Estimated by a model fitted to DFT

Within ML-estimated HSE06, F substituting for O paired with an extra, interstitial O atom in α-Al2O3 is found to have a pair binding energy (F_O(+1) + O_i(+1) → F_O–O_i(+2)) of -0.21 eV.
Within ML-HSE06, As on Hf's site next to interstitial Hf in ferroelectric orthorhombic HfO2 is found to have a neutral complex dissociation energy of 4.34 eV.
Within ML-estimated r2SCAN, As substituting C and migrating via a C vacancy carrying total charge -1 in 4H-SiC is found to have an energy barrier for diffusion (excluding formation) of 4.12 eV.